Output of a DFT surrogate:

Calculations on In0.4375Al0.5625As0.375P0.625/In0.75Al0.25P on GaAs(110) with ML-HSE06 + SOC (remark: this method failed a lab check) yield a barrier height for holes going from In0.4375Al0.5625As0.375P0.625 to In0.75Al0.25P of -0.03 eV.

With ML-DFT-r2SCAN, we obtain for Ba4 O6 Pt1 (space group R-3c) an effective mass of electrons of 3.2 m₀.